Formula  Theory  Remark  Valence band discontinuity ΔEv (positive if higher in the film) [eV]
Sn2S3(001) (Pnma)/GaAs(111)A (F-43m) heterojunction, lattice match 2  ML-r²SCAN+rVV10 with HSE06 band edges  -  -0.49
Fm-3m LiF(100) on I-42d CuGaSe2(101)  ML-r²SCAN+rVV10 with HSE06 band edges  -  -4.65
MoS2(0001) (R3m)/K2SO4(100) (Pnma) heterojunction, lattice match 3  ML-r²SCAN+rVV10 with HSE06 band edges  -  0.81
LiCl(100) (Fm-3m)/As2SO6(001) (P21212) heterojunction  ML-r²SCAN+rVV10 with HSE06 band edges  -  0.43
InSe(0001) (P-6m2)/Pr2O3(01-11) (P-3m1) heterojunction  ML-r²SCAN+rVV10 with HSE06 band edges  4f levels left out  0.52
SiO2(100) (P41212)/NaHoS2(10-14) (R-3m) heterojunction  ML-r²SCAN+rVV10 with HSE06 band edges  4f levels left out  -2.50
TaVO5(100) (Pnma)/SrMg2Bi2(0001) (P-3m1) heterojunction  ML-r²SCAN+rVV10 with HSE06 band edges  -  -3.88
Cu2ZnSiS4(110) (Pmn21)/Ca2O(110) (Pn-3m) heterojunction  ML-r²SCAN+rVV10 with HSE06 band edges  -  -1.41